1. Ba4AgRh (space group C2/c): ML-DFT-r2SCAN bare plasma frequency ω_pl 1.76 eV
2. R-3m RbSmSe2(10-14) on Cmce Bi2TeO6(010): ML-r2SCAN+rVV10 (remark: this method failed a lab check) ideal work of separation 1.07 J m⁻²
3. yttrium gallium selenide YGaSe$_{3}$ (space group Cmc2$_{1}$), Mn-for-Y substitution: ML-DFT-HSE06 (remark: further charges may be stable) (0/1+) thermodynamic transition level above the valence band edge 0.01 eV
4. C9H3BrOS2(001) surface (space group #2): ML-r2SCAN+rVV10 specific surface energy 0.12 J m⁻²
5. Hg solute in hcp Co at 550 K: ML-DFT-r2SCAN GB segregation free energy -0.64 eV
6. LiZn3 (space group Pnma): ML-r2SCAN, quasi-harmonic to first order direction-averaged linear expansion coefficient α_L(300 K) computed with the r2SCAN functional 28.7 ppm/°C
7. glassy 91SiO2·5.8Y2O3·3.2TiO2: ML-DFT-HSE06 (remark: a learned potential made the glass) predicted band gap E_g including band-tail states 5.38 eV
8. YMgAlS4 (space group #74), calculated at 300 K: ML-DFT-r2SCAN lattice contribution to thermal conductivity in the isotopically pure limit 7.1 W m⁻¹ K⁻¹